Machine-learning estimates, not calculations

Calculations on a TiRe(110)/La2BiO2(101) stack with ML-r2SCAN+rVV10 yield an ideal work of separation of 2.14 J m⁻².
With ML-r2SCAN+rVV10, we obtain for a NbAs2(20-1)/PdGe(101) stack an ideal work of separation of 1.92 J m⁻².
With ML-r2SCAN+rVV10, we obtain for Im-3m Ta(111) on I4/mmm Gd2BiO2(103) an ideal work of separation of 2.8 J m⁻².
With ML-r2SCAN+rVV10, we obtain for a TlAgTe(001)/SrCl2(111) stack an ideal work of separation of 0.22 J m⁻².